These calculated values have been blurred a little, so none is exact

Task: estimate the approximate HSE06 result for a complex of zirconium substituting for hafnium and interstitial oxygen in baddeleyite-type HfO2.
Answer: binding energy (positive if they attract) (Fermi level at the host's own trapped hole's level) 0.42 eV